A fitted model's guesses.

crystal, method, remark, work of separation [J/m²]
Pd(001)/β-NaFeO2-structured MgSiN2(010) interface, ML-r2SCAN+rVV10, this method failed a lab check, 2.1